These calculated values have been blurred a little, so none is exact

{"compound": "wurtzite GaN", "system": "Li_i defect as a nearest neighbour of the Li-on-Ga substitution", "method": "approximate HSE06", "binding energy with pair and constituents neutral [eV]": 3.23}
{"compound": "monoclinic HfO2", "space_group": "P21/c", "system": "Si on Hf's site next to Ti on Hf's site", "method": "approximate HSE06", "binding energy for all-neutral constituents [eV]": 0.04}
{"compound": "β-Ga2O3", "system": "Fe replacing a Ga atom paired with Mg in place of one Ga atom", "method": "approximate HSE06", "reaction energy gain for Fe_Ga(0) + Mg_Ga(0) → Fe_Ga–Mg_Ga(0) [eV]": 0.5}
{"compound": "quartz (SiO2)", "space_group": "P3221", "system": "nearest-neighbor pair of an O interstitial and a S atom occupying an O site", "method": "approximate HSE06", "binding energy (positive if they attract) (between neutral defects) [eV]": 3}
{"compound": "diamond cubic Si", "space_group": "Fd-3m", "system": "substitutional Se on the Si sublattice beside Sb at a Si site", "method": "approximate HSE06", "neutral complex dissociation energy [eV]": 0.47}
{"compound": "monoclinic ZrO2", "space_group": "P21/c", "system": "Ca on Zr's site next to Sr on Zr's site", "method": "approximate HSE06", "remark": "the host may rearrange around Ca_Zr–Sr_Zr(+1); a lower state of Ca_Zr–Sr_Zr(+1) may be missing; the host may rearrange around Ca_Zr–Sr_Zr(0)", "(+1/0) level measured from the valence band maximum [eV]": 0.59}
{"compound": "α-Al2O3", "space_group": "R-3c", "system": "La-on-Al substitution with the La_Al substitutional defect as its nearest neighbour", "method": "approximate HSE06", "ε(+2/+1) above the valence band maximum [eV]": 0.23}
{"compound": "rhombohedral LaAlO3", "system": "N_O-V_O complex", "method": "approximate HSE06", "remark": "N_O–v_O(+5) may not be converged", "E(+5/+3) − E_VBM [eV]": 0.41}
{"compound": "YOF", "space_group": "R-3m", "system": "Hf migration by the interstitial mechanism, rhombohedral, charge +2, unpaired electrons: 2", "method": "approximate r2SCAN", "remark": "If the spin changes on the way, to 0 unpaired electrons, the barrier in r2SCAN could be as low as 3.91 eV", "activation energy for migration (within the (0 0 1) plane) [eV]": 4.14}
{"compound": "HfZrO4", "space_group": "Pc", "system": "Ti in place of one Hf atom beside substitutional Al on the Hf sublattice, an ordered alloy", "method": "approximate HSE06", "remark": "Al_Hf–Ti_Hf can rearrange into a lower defect", "CBM-referenced depth of ε(-2/-3) [eV]": 0.28}
{"compound": "bulk hexagonal BN", "system": "C on interstitial sites in the -2 charge state", "method": "approximate r2SCAN", "migration energy (within the (0 0 1) plane) [eV]": 0.98}
{"compound": "4H-SiC", "system": "nearest-neighbor pair of Cl on the C site and B replacing a Si atom", "method": "approximate HSE06", "+2/+1 transition level relative to the CBM (downward) [eV]": 1.53}
{"compound": "InGaZnO4", "space_group": "P2/m", "system": "Al at a site normally held by Ga adjacent to a single Sn atom replacing Ga, an ordered alloy", "method": "approximate HSE06", "binding energy (positive if they attract) (Fermi level at mid-gap) [eV]": -0.12}
{"compound": "wurtzite ZnO", "system": "S_O + V_O complex in charge state 0", "method": "approximate HSE06", "remark": "In r2SCAN, at the highest saddle, a mostly filled level lies 0.18 eV above the host's conduction edge, so with that method's gap the defect may not hold this charge there", "long-range migration barrier (within the (0 0 1) plane) [eV]": 2.87}
{"compound": "In2O3", "space_group": "Ia-3", "system": "interstitial Be carrying total charge +2, bixbyite", "method": "approximate r2SCAN", "hopping barrier for long-range diffusion (in all three dimensions) [eV]": 1.71}
{"compound": "cubic Y2O3", "space_group": "Ia-3", "system": "Al replacing an Y atom next to N replacing an O atom", "method": "approximate HSE06", "binding energy (positive if they attract) (Al_Y(0) + N_O(+4) → Al_Y–N_O(+4)) [eV]": 2.57}